Estimates only: a machine-learned model predicted what each named method would give, and no value below is a calculation or measurement. Some random noise has been added.

Property: pair binding energy for neutral defects (energy released on pairing); system: a barium substitutional adjacent to a tantalum interstitial defect (Ba_Ge–Ta_i) in diamond-cubic germanium (Fd-3m); ML-predicted HSE06 hybrid DFT value: 2.4 eV.
For the interstitial binding energy (relative to the existing neutral cluster and a distant neutral interstitial, positive if bound) for interstitial B added to the Ge4V cluster in elemental silicon-I, the ML-predicted HSE06 hybrid DFT value is about 6.4 eV.
With the ML-predicted HSE06 hybrid DFT functional, the cumulative binding energy for the vacancy-dopant cluster BeGa3V in elemental silicon (Si) (remark: all defects neutral) works out to about 5.4 eV.
At the ML-predicted HSE06 hybrid DFT level, the binding energy (positive if they attract) (between neutral defects) for the N–Pt complex (N_i–Pt_Ge) in zinc blende SiGe (ordered alloy) is about 0.92 eV.
In the ML-predicted HSE06 hybrid DFT description of Mn on Ge's site next to Mo on Ge's site in diamond-cubic Ge (Fd-3m), the pairing energy (positive means attraction) for neutral pair from neutral constituents is 1.89 eV.
The predicted complex binding energy (neutral pair from neutral constituents, positive means attraction) for the (Pt_Si + Pt_Si) complex in elemental silicon-I, using ML-predicted HSE06 hybrid DFT, is 0.4 eV.
According to ML-predicted HSE06 hybrid DFT, the interstitial trapping energy (energy before capture minus energy after, neutral charge states throughout) for Pd at an interstitial site trapped by a vacancy whose nearest neighbours include three Al in diamond-cubic Ge (Fd-3m) equals 2.86 eV.
System: a W–Cl defect pair (W_Si–Cl_Si) in elemental silicon (Si); functional: ML-predicted HSE06 hybrid DFT; binding energy E_b for neutral pair from neutral constituents (positive means attraction): 2.19 eV.
For a nearest-neighbor Cr(i)–N(i) pair in Si, the binding energy (positive if they attract) (between neutral defects) expected from ML-predicted HSE06 hybrid DFT is about 1.7 eV.
Evaluating the association energy (positive = bound) for neutral defects for Ru on Ge's site next to Y on Ge's site in diamond-cubic Ge (Fd-3m) with ML-predicted HSE06 hybrid DFT gives about 2.0 eV.
ML-predicted HSE06 hybrid DFT predicts the Eb (energy cost of separating the pair) for neutral pair from neutral constituents for a defect pair of a S interstitial defect and a Na-for-Ge substitution in zinc-blende Si₀.₅Ge₀.₅ (#216, ordered alloy phase) to be 3.02 eV.
Modelling the H interstitial attached to a vacancy decorated with one Sb on adjacent substitutional sites in diamond cubic Si (Fd-3m) (remark: all defects neutral) with ML-predicted HSE06 hybrid DFT, one finds that the interstitial trapping energy is 2.59 eV.
